Machine-learning estimates for materials that may not exist:

compound	symmetry	functional	C12 [GPa]
SiTa2Te6	No. 12	ML-r2SCAN+rVV10	15
BiAg5Cl8	No. 82	ML-DFT (r2SCAN)	29
Ni4LaBa5	No. 12	ML-DFT (r2SCAN)	10
SnGa28In4Mg7Ba7O	No. 1	ML-DFT (r2SCAN)	32
Ti2Sr5N6	No. 2	ML-DFT (r2SCAN)	54
ZnCr2MnO6	R3	ML-r2SCAN+U	165
Zn3Pt2NiMg3	No. 189	ML-DFT (r2SCAN)	93
LaMgZn4	P6/mmm	ML-DFT (r2SCAN)	42
PbYP2S6	No. 163	ML-r2SCAN+rVV10	25
HfTiGe3Bi7	No. 215	ML-r2SCAN+rVV10	34
CuZrS4	No. 12	ML-r2SCAN+rVV10	18
ZrPt6Ga	P4/mmm	ML-DFT (r2SCAN)	194
C14H10CdN12S2	No. 14	ML-r2SCAN+rVV10	12
Ca2BaTe3	No. 71	ML-r2SCAN+rVV10	16
BiYO3	No. 15	ML-DFT (r2SCAN)	38
Ti3Ge2W5C10	No. 115	ML-DFT (r2SCAN)	151